Ba5ThTa2P4O22 (P-1, triclinic) | ML-r2SCAN shifted to the HSE06 gap | ideal solar cell efficiency for a 0.5 μm thick absorber with direct absorption only: 0.1 %
MgAl2Ga4Cu2Te12 (I-42m, tetragonal) | ML-r2SCAN+rVV10 shifted to the HSE06 gap | refractive index in the long-wavelength limit: 3.09
Ag2SnTe3 (Cc, monoclinic) | ML-r2SCAN+rVV10 and r2SCAN | stabilisation energy of the hole polaron: 3.2 meV
Y2GaRh4Si3 (P-4m2) | ML-r2SCAN meta-GGA | R at λ = 550 nm: 49.8 %